Machine-learning estimates, not calculations

{"formula": "Ta2GaC (0001)/Hf5Ge3 (10-10)", "xc": "ML-predicted r²SCAN+rVV10", "work of separation [J/m2]": 4.48}
{"formula": "Zr (0001)/NiGe (101)", "xc": "ML-predicted r²SCAN+rVV10", "work of separation [J/m2]": 3.77}
{"formula": "cubic GaN (110)/In4Te3 (010)", "xc": "ML-predicted r²SCAN+rVV10", "work of separation [J/m2]": 0.64}
{"formula": "Fm-3m Cu(110) on P42/nmc ZrO2(101)", "xc": "ML-predicted r²SCAN+rVV10", "remark": "this method failed a lab check: work of separation", "work of separation [J/m2]": 1.16}
{"formula": "MgSe (100)/RbYS2 (11-20)", "xc": "ML-predicted r²SCAN+rVV10", "work of separation [J/m2]": 0.61}
{"formula": "Fm-3m Co(110) on P4132 Ta3Al2C(110)", "xc": "ML-predicted r²SCAN+rVV10", "work of separation [J/m2]": 4.22}
{"formula": "ZrH2 (101)/ZrGe (010)", "xc": "ML-predicted r²SCAN+rVV10", "work of separation [J/m2]": 2.14}
{"formula": "Fe (110)/Hf2Ge (112)", "xc": "ML-predicted r²SCAN+rVV10", "work of separation [J/m2]": 3.8}